- Be4TeSe3 (space group P-43m), Be migration by the interstitial mechanism, charge: 2, path: the easiest: ML-HSE06 on a learned potential's paths diffusion barrier 0.45 eV
- Mg1 Te7 Tl4 (space group P-421m): ML-r2SCAN+rVV10 modulus of rigidity 9.5 GPa
- Al1 Ga1 Ru1 (space group P-4m2), vacancy-mediated Ga self-diffusion, path: the easiest: ML-r2SCAN on a learned potential's paths diffusion barrier 0.87 eV
- In (101)/rock salt-structured SrO (001): ML-r2SCAN+rVV10 with HSE06 band edges electron Schottky barrier 1.78 eV
- Zn (0001)/Sn-terminated orthorhombic perovskite-structured CaSnO3 (010): ML-r2SCAN+rVV10 with HSE06 band edges electron Schottky barrier 1.14 eV
- amorphous In73La27 oxide: ML-r2SCAN+rVV10 (remark: a learned potential made the glass) Young's modulus 95 GPa
- Fm-3m CdO(100) on P-3m1 Ge2Sb2Te5(0001), fit 2: ML-r2SCAN+rVV10 with HSE06 band edges band offset VBM(CdO) − VBM(Ge2Sb2Te5) -0.84 eV
- Ag1 Al1 S2 (space group I-42d), substitutional Mg impurity at the Al site (Mg_Al), in the growth environment that most promotes this defect: ML-r2SCAN with HSE06 band edges (remark: further charges may be stable) formation energy for EF in the middle of the band gap 0.13 eV
- amorphous Sn41Ga30Al29 oxide: ML-r2SCAN+rVV10 (remark: a learned potential made the glass) Young's modulus 139 GPa
- F6 Na1 Ru1 (space group F-43m): ML-DFT-r2SCAN hole mass 14.2 m_0
- bilayer BiPO4: ML-r2SCAN+rVV10 (remark: this method failed a lab check) work of adhesion 0.389 J/m2
- Br2 Cd1 O2 Sr2 (space group P1): ML-DFT-HSE06 predicted E_gap 4.06 eV
- Ag, iridium dissolved at low concentration: ML-DFT-r2SCAN heat of solution with respect to the pure elemental solute 1.64 eV
- Cu3 Hf1 O5 (space group P21): ML-DFT-HSE06 electronic dielectric constant 4.91
- Hf2Sn7Se13 (space group R-3m): ML-r2SCAN+rVV10 ΔEf -0.68 eV/atom
- In2 Mn1 S6 W1 (space group P-3): ML-r2SCAN+rVV10 ΔEf -0.70 eV/atom
- Cu1 Rh5 W4 (space group Pmmm): ML-DFT-r2SCAN ΔEf -0.15 eV/atom
- F5 Hf1 In1 (space group Immm): ML-r2SCAN+rVV10 bulk modulus B 42.7 GPa
- PbBNO5 (space group P31): ML-DFT-r2SCAN εs 15.5
- Ruddlesden-Popper K3Zn2F7, Zn monovacancy (V_Zn), in the growth environment that most promotes this defect: ML-r2SCAN with HSE06 band edges (remark: further charges may be stable) formation energy for EF in the middle of the band gap -1.00 eV
- Ca1 O16 Sc2 Si6 (space group P1): ML-r2SCAN, quasi-harmonic to first order mean linear thermal expansion coefficient at room temperature from r2SCAN 3.5 ppm/°C
- Ag3 In1 Sn2 (space group Cmcm): ML-DFT-r2SCAN bulk resistivity at room temperature 17.4 μΩ cm
- Ba2 P1 Pt6 Si1 (space group R-3m): ML-DFT-r2SCAN unscreened plasma frequency 3.40 eV
- As2 Cl1 La3 (space group Immm): ML-r2SCAN+D4 modulus of rigidity 36.0 GPa
- B2 Ge2 Sm1 (space group P4/nmm): ML-DFT-r2SCAN bulk resistivity at room temperature 19.6 μΩ cm
- Al2 S1 Se2 (space group I41md): ML-r2SCAN+rVV10 average electron effective mass 0.44 m_0
- amorphous Si8Te56Se36: ML-r2SCAN+rVV10 (remark: a learned potential made the glass) E_form 0.00 eV/atom
- Al (001)/scheelite-structured CaWO4 (112): ML-r2SCAN+rVV10 with HSE06 band edges electron Schottky barrier 0.84 eV
- In1 Ir1 Sc1 (space group Pnma), (2 1 0) surface: ML-RPBE adsorption energy of OH calculated with the RPBE functional -0.99 eV
- a-Al–Si–P–O (17.4 at.% Al, 13.9 at.% Si, 4.3 at.% P and 64.5 at.% O): ML-r2SCAN+rVV10 (remark: a learned potential made the glass) Young's modulus 85 GPa
- La3GdSe6 (space group Cmc21), interstitial La: ML-DD-RSH-CAM (remark: further charges may be stable) (+1/0) donor level above the valence band 2.66 eV
- Al5 S4 Si1 (space group I4/m): ML-r2SCAN+rVV10 bulk modulus B 72 GPa